Estimated by a model fitted to DFT

We ran surrogate r2SCAN+rVV10 on a Ta(110)/Li$_{3}$PO$_{4}$(110) stack (remark: this method failed a lab check: a work of adhesion's change between two substrates) and found that its work of separation is 0.8 J/m².
When I4/m Nb5Se4(100) on F-43m GaSb(110) is calculated with surrogate r2SCAN+rVV10 (remark: this method failed a lab check: work of separation), the work of separation is 0.4 J/m².